formula, symmetry, system, theory, τ_median of heat-conducting phonons [ps]
CuMg₂GaS₄, Cm, at 300 K, ML-r2SCAN, 17.9
Zn₂Ge₂AsN₃, C2, at 300 K, ML-r2SCAN, 71
Ba2MnTmO5, Ima2, at 300 K, ML-r2SCAN+U, 9.6
LaWN₃, Pa3̄, at 300 K, ML-r2SCAN, 8.7
Sc₂Sr₂SbAsO₂, P4mm, at 300 K, ML-r2SCAN, 8.6
AgIn₂PS₂, P1̄, at 300 K, ML-r2SCAN+rVV10, 8.1
MgZnGe₂As₄, I4̄, at 300 K, ML-r2SCAN, 72
YSbO4, P21/c, at 300 K, ML-r2SCAN, 8.4
BiGaSe, Pmn21, at 300 K, ML-r2SCAN, 30.2
NiSi₃P₄, C2/c, at 300 K, ML-r2SCAN, 46
TiTaVO6, P42nm, at 300 K, ML-r2SCAN+U, 6.0
OsAsO, P2₁/c, at 300 K, ML-r2SCAN, 40.3
LiNaF₆, P2₁/m, at 300 K, ML-r2SCAN, 1.57
LiGaSiO₄, C2/m, at 300 K, ML-r2SCAN, 11.4
AgAsS₂, R3̄, at 300 K, ML-r2SCAN, 14.5
Cs₃Zn(HfO₃)₂Cl, Fd3̄, at 300 K, ML-r2SCAN, 4.7
CrSnMoO₆, P4₂nm, at 300 K, ML-r2SCAN+U, 22.5
MgCdZn2Se4, I-42m, at 300 K, ML-r2SCAN+rVV10, 54
Cd₁₀Zr₃O₁₆, R3̄m, at 300 K, ML-r2SCAN+U, 9.9
Sr₂HfSnO₆, P2₁/c, at 300 K, ML-r2SCAN, 9.0
Mg₄ScAlAs₄, Cmc2₁, at 300 K, ML-r2SCAN, 6.9
GdTlSeS, R-3m, at 300 K, ML-r2SCAN+rVV10, 7.3
Ca₂Zr₇O₁₆, P6̄2m, at 300 K, ML-r2SCAN, 2.75
Ni₃NF₃, Pm3̄m, at 300 K, ML-r2SCAN, 13.0
ZnGa₂SeS₃, P1, at 300 K, ML-r2SCAN, 54
CsBe₂(BO₃)F₂, R32, at 300 K, ML-r2SCAN, 1.00
Y₂Ni₂GaBi, I4̄2d, at 300 K, ML-r2SCAN, 13.2
LaSeF, P4/nmm, at 300 K, ML-r2SCAN, 6.8
Cu₂(IO₄)Nb, Cmm2, at 300 K, ML-r2SCAN, 7.8
Sr₆CoIn(BO₃)₆, P1̄, at 300 K, ML-r2SCAN+U, 7.7
Ge₆CdZnO₈, P4/mmm, at 300 K, ML-r2SCAN, 10.3
Cs2Al2O3F2, C2/m, at 300 K, ML-r2SCAN, 0.95